Surrogate-model predictions for known or invented materials

We ran ML-r²SCAN+rVV10 on a Ce(001)/polar orthorhombic hafnia-type ZrO₂(110) stack (remark: this method failed a lab check) and found that its interfacial cleavage energy is 1.99 J m⁻². When Ca₃Y₇Cu₂₇Ni₂Ge₂ (space group I4/mmm) is calculated with ML-r2SCAN (remark: without LO-TO splitting), the top zone-centre optical mode is 277 cm-1. When RbY₂CdGeBr₅ (space group R3m) is calculated with ML-r²SCAN+rVV10, the bulk elastic modulus is 17.7 GPa. When ScPt₃(111) [Pm3̄m] deposited on SnF₃(100) [Fm3̄m] is calculated with ML-r²SCAN+rVV10 with HSE06 band edges (remark: this method failed a lab check), the n-type Schottky barrier is 1.29 eV. When the As_Al–Al_As double antisite in ordered AlAs₀.₅P₀.₅ (space group I4̄2d) (charge: 0) is calculated with ML-r²SCAN+rVV10, the E_f (close antisite pair) is 3.25 eV. When melt-quenched amorphous indium-magnesium-arsenic-antimony (45 at.% In, 25 at.% Mg, 17 at.% As and 13 at.% Sb) is calculated with ML-r²SCAN+rVV10 (remark: a learned potential made the glass), the mass per unit volume is 5.63 g/cm^3. When a (210)-oriented ordered In₀.₇₅Al₀.₁₂₅Ga₀.₁₂₅ surface (space group Pm3̄) is calculated with ML-r2SCAN, the surface energy γ is 0.44 J m⁻². We ran ML-r2SCAN on Sr₆ScRu₂O₁₂ (space group C2/m) (remark: without LO-TO splitting) and found that its top zone-centre optical mode is 787 cm-1. When Hf₂MoO₇ (space group P1̄) is calculated with ML-r2SCAN, the static dielectric constant κ is 20.1. When an Ag/AlGaN₂(101̄0) stack is calculated with ML-r2SCAN, the specific interfacial energy is 2.09 J m⁻². When ThN(100) [Fm3̄m] deposited on Bi₂Te₃(0001) [R3̄m] is calculated with ML-r²SCAN+rVV10 with HSE06 band edges (remark: this method failed a lab check), the n-type Schottky barrier is -0.84 eV. When a neutral zinc vacancy defect (VZn) in ZnAl₂B₂₈ (space group P1) (under zinc-rich conditions) is calculated with ML-r2SCAN, the energy of formation is 0.66 eV. We ran ML-r2SCAN on a (0001)-oriented CrHfAsO₆ surface (space group P3̄1c) and found that its DFT-r2SCAN adsorption energy of atomic hydrogen is -0.54 eV. We ran ML-r²SCAN+rVV10 on amorphous In54S46 (remark: a learned potential made the glass) and found that its mass per unit volume is 5.28 g/cm^3. When a neutral germanium vacancy defect (VGe) in Ge₃C (space group P4̄m2) (under germanium-rich conditions) is calculated with ML-r2SCAN, the energy of formation is 0.92 eV. When strontium interstitial migration in Li₄Ba₂SrAs₄ (space group Immm) (ion charge: 2, path: the easiest) is calculated with ML-r²SCAN on a learned potential's paths, the migration energy is 0.62 eV. When CaMgSc4S8 (space group R3m) is calculated with ML-r2SCAN, the effective hole mass is 1.98 m_0. We ran ML-HSE06 on a bromine atom occupying an oxygen lattice site (BrO) in Sn₃O₄ (space group P4₂/mbc) (remark: further charges may be stable) and found that its charge-state transition level (0/−) referenced to the VBM is 2.13 eV. When a (101)-oriented Mn₃Hf₂O₇ surface (space group Ccce) (from the bulk band edges) is calculated with ML-HSE06, the E_vac − E_VBM is 5.69 eV. When Gd₂InCCl₄F₂ (space group P3̄m1) is calculated with ML-HSE06, the high-frequency dielectric constant ε∞ is 3.44. We ran ML-r2SCAN on a PtBi/InAlAs₂(001) stack and found that its specific interfacial energy is 0.58 J m⁻². We ran ML-PBEsol on a (112̄1)-oriented Tb₃V₄InC₂ surface (space group P3̄1m) and found that its surface energy γ is 1.64 J m⁻². We ran ML-r2SCAN on the Cu_Sc–Sc_Cu double antisite in ScCu₂ (space group Imma) (charge: 0) and found that its E_f (close antisite pair) is 2.00 eV. We ran ML-r2SCAN on the amorphous Al₂O₃/Cd₃Ta interface (remark: a learned potential made the glass; this method failed a lab check) and found that its effective gate work function φm,eff is 3.84 eV.